Machine-learning estimates, not calculations

TmMg(110) (Pm-3m)/xenon(110) (Fm-3m) by surrogate r2SCAN+rVV10 (remark: this method failed a lab check: work of separation) → work of separation 0.42 J/m²
titanium disilicide (111) (Fddd)/Hf3Si2(111) (P4/mbm) by surrogate r2SCAN+rVV10 → work of separation 3.3 J/m²
ScPdSb(110) (F-43m)/Cu2CdSnTe4(101) (I-42m) by surrogate r2SCAN+rVV10 → work of separation 1.44 J/m²
trinickel silicide (111) (Pm-3m)/gallium fluoride (0001) (R-3c) by surrogate r2SCAN+rVV10 (remark: this method failed a lab check: work of separation) → work of separation 1.39 J/m²
niobium nitride (100) (Fm-3m)/YCuO2(11-22) (P63/mmc) by surrogate r2SCAN+rVV10 (remark: this method failed a lab check: work of separation) → work of separation 1.55 J/m²
cobalt digermanide (110) (Cmce)/molybdenum disulfide (0001) (P63/mmc) by surrogate r2SCAN+rVV10 (remark: this method failed a lab check: work of separation) → work of separation 0.82 J/m²
nickel(001)/calcium stannate (001) by surrogate r2SCAN+rVV10 (remark: this method failed a lab check: a work of adhesion's change between two substrates) → work of separation 2.19 J/m²
trinickel diselenide (10-11) (R32)/CoGa(110) (Pm-3m) by surrogate r2SCAN+rVV10 → work of separation 1.86 J/m²
nickel monosilicide (001) (Pnma)/Ba4As2O(001) (I4/mmm) by surrogate r2SCAN+rVV10 (remark: this method failed a lab check: work of separation) → work of separation 1.57 J/m²
yttrium disilicide (001) (I41/amd)/rubidium germanium iodide (110) (Pm-3m) by surrogate r2SCAN+rVV10 (remark: this method failed a lab check: work of separation) → work of separation 0.31 J/m²
YbIn(100) (Pm-3m)/calcium oxide (100) (Fm-3m) by surrogate r2SCAN+rVV10 (remark: this method failed a lab check: work of separation) → work of separation 0.8 J/m²
zirconium carbide (100) (Fm-3m)/tantalum monoboride (111) (Cmcm) by surrogate r2SCAN+rVV10 → work of separation 3.05 J/m²